crystal; space group; case; functional; remark; result
InLaTe₃; Cmc2₁, #36; (010) face; an ML model of the study of adsorption in HSE06+D4 (starting from r²SCAN+rVV10's structures); -; HSE06+D4 adsorption energy of sulfur 0.69 eV
PdY₃Si; I4/mcm, #140; -; ML-r2SCAN; -; estimated VBM–CBM gap 0.00 eV
Rh; Fm-3m; dilute Sc solute; ML-r2SCAN; -; E_sol relative to the pure solute element -2.36 eV
amorphous 56Y₂O₃-44Nb₂O₅ (mol%); -; -; ML-r²SCAN+rVV10; a learned potential made the glass; formation energy -3.44 eV atom⁻¹
GaSnS2; P21/c; (100) surface, from the bulk band edges; ML-HSE06; -; ionisation energy 5.35 eV
a-B₀.₈Ga₀.₂O₁.₅ in contact with 4H-SiC; -; -; ML-r²SCAN with hybrid band edges; "a learned potential made the glass; this method failed a lab check"; conduction band offset (insulator relative to the semiconductor) 2.15 eV
ZrIn4Fe5Rh4; R-3; -; ML-r2SCAN; -; estimated VBM–CBM gap 0.00 eV
RuTiBa₃O₆; R3̄c, #167; -; ML-r²SCAN, quasi-harmonic to first order; -; average linear CTE at 300 K (r2SCAN) 11.3 ppm/°C
MgCa₂As₂; Cmc2₁, #36; Ca-on-Mg antisite, in the growth that favours it most; ML-r²SCAN+rVV10 with HSE06 band edges; further charges may be stable; formation energy for EF in the middle of the band gap 0.59 eV
a-Al₂O₃ covered by MoW; -; -; ML-r2SCAN; a learned potential made the glass; rigid work of separation 2.34 J m-2
CrMgLi₂F₇; Imma, #74; (110) face; ML-r²SCAN+U; -; surface energy σ 0.67 J m-2
ScGa31O48; R3; -; ML-r2SCAN; -; hole effective mass 5.1 m0